Estimated by a model fitted to DFT

crystal	symmetry	system	functional	remark	result
α-Al2O3	-	diffusing Pd interstitials, q = +1	ML-estimated HSE06	-	diffusion barrier 1.94 eV
InGaZnO4	P2/m	complex of the N_i defect and substitutional Mg on the Zn site at nearest-neighbour separation, an ordered alloy	estimated HSE06	shallow levels aren't counted	ε(+1/0) above the valence band maximum 1.64 eV
3C-SiC	F-43m	B atom occupying a Si site paired with Ga substituting for Si	estimated HSE06	-	stabilization energy of the pair in B_Si(0) + Ga_Si(0) → B_Si–Ga_Si(0) 0.47 eV
wurtzite GaN	P63mc	Ca on Ga's site next to interstitial Cu	ML-HSE06	-	pair binding energy for a Fermi level at the conduction band's bottom 0.8 eV
monoclinic HfO2	-	Lu_Hf-Na_i pair	surrogate HSE06	-	binding energy of the pair in charge state 0 0.33 eV
monoclinic ZrO2	P21/c	As_Zr-K_i complex	ML-estimated HSE06	-	equilibrium binding energy at the conduction band's bottom 1.14 eV
SiO2	P3221	+1 state of the Ga interstitial, α-quartz	surrogate HSE06	-	migration energy 0.35 eV
c-Si	-	single Ga atom replacing Si and the Cl_Si substitutional defect on neighbouring sites	ML-HSE06	shallow levels aren't counted	+2/+1 transition level relative to the CBM (downward) 0.49 eV
bulk hexagonal BN	-	iron atom occupying a boron site next to nitrogen in place of one boron atom	ML-HSE06	shallow levels aren't counted	transition level above valence band (0/-1) 3.39 eV